Values estimated by a neural network.

Within ML-r²SCAN+U, Mn3Ga3HfSbO12 (R3) is found to have an estimated band gap of 2.04 eV.
K$_2$H$_2$P$_2$O$_6$·2H$_2$O (P2$_1$/c) was studied in ML-r2SCAN meta-GGA, where its mean electron mass equals 0.87 electron masses.
Within ML-r2SCAN meta-GGA, an Y$_2$In/GaAs(100) stack is found to have an interface energy of -1.79 J/m².
MgCdSi$_2$P$_4$ (I-4) was studied in ML-r²SCANh, where its electronic permittivity equals 8.2.
Within ML-r²SCAN+rVV10, Pbam Bi$_2$Al$_4$O$_9$(001) on Fm-3m CaTe(100) (remark: this method failed a lab check) is found to have a work of separation of 0.34 J/m².
Within ML-r²SCAN+rVV10, the Nd$_{20}$O$_{19}$ (110) surface (I4/m) is found to have a surface energy of 1.24 J/m².
P4$_2$/mnm RuO$_2$(110) on P3$_1$21 Te(10-10) was studied in ML-r²SCAN+rVV10 (remark: this method failed a lab check), where its work of separation equals 0.77 J/m².
FrCo8Br10Cl7 (I212121) was studied in ML-r²SCAN+U+rVV10, where its hole mass equals 5.3 m_e.
Within ML-HSE06 + spin-orbit coupling, GaAs0.875P0.125/In0.5Al0.1875Ga0.3125As on GaAs(001) (remark: this method failed a lab check) is found to have an electron barrier from the first layer into the second of -0.27 eV.
P on the S site in LaErS$_3$ (Pnma) was studied in ML-r²SCAN+rVV10 with HSE06 band edges (remark: further charges may be stable; 4f levels left out), where its transition level above valence band (0/-1) equals 0.84 eV.
the Tl(0001)/YTaO$_4$(−111) interface was studied in ML-r²SCAN+rVV10 with HSE06 band edges, where its electron barrier equals 1.28 eV.
a Pm-3m AuZn(110)/Fm-3m Ba$_2$MgWO$_6$(110) Schottky contact was studied in ML-r²SCAN+rVV10 with HSE06 band edges (remark: this method failed a lab check), where its electron barrier equals 0.70 eV.
Al$_2$Si$_5$Au$_2$O$_{14}$ (C2) was studied in ML-r2SCAN meta-GGA, where its mean electron mass equals 0.80 electron masses.
LiCeCu$_2$P$_2$ (P-3m1) was studied in ML-r2SCAN meta-GGA, where its energy of formation equals -0.91 eV per atom.
LaVGe$_3$Pt$_{12}$ (P-3m1) was studied in ML-r2SCAN meta-GGA, where its shear modulus equals 59 GPa.
Within ML-r²SCAN+rVV10, Ra$_2$In$_3$GaO$_8$ (R3) is found to have an energy of formation of -2.15 eV per atom.
PrYCr$_2$S$_6$ (P-1) was studied in ML-r2SCAN meta-GGA, where its hole mass equals 1.44 m_e.
Np$_8$Sn$_{15}$TcO$_{47}$F (P1) was studied in ML-r2SCAN meta-GGA, where its energy of formation equals -2.35 eV per atom.
Within ML-r2SCAN meta-GGA, amorphous Y70B30 (remark: a learned potential made the glass) is found to have a density of 4.34 g/cm³.
Within ML-RPBE, the FeSb$_3$O$_6$ (02-21) surface (R3c) is found to have an adsorption energy of CH3 by RPBE of 0.80 eV.
amorphous InTe$_3$ was studied in ML-r²SCAN+rVV10 (remark: a learned potential made the glass), where its density equals 5.75 g/cm³.
Ba$_2$CoSbO$_6$ (P-1) was studied in ML-r²SCAN+U, without spin-orbit coupling, over all directions, where its mean electron mass equals 20.3 electron masses.
Within ML-GW (G0W0@r²SCAN), Y$_4$Sc$_6$Hg$_5$S$_{20}$ (Fd-3m) is found to have an estimated band gap of 1.88 eV.
amorphous La$_{27.8}$Si$_{6.9}$Al$_{3.9}$O$_{61.4}$ was studied in ML-r²SCAN with HSE06's shift (remark: a learned potential made the glass; this method failed a lab check), where its estimated Tauc gap equals 5.44 eV.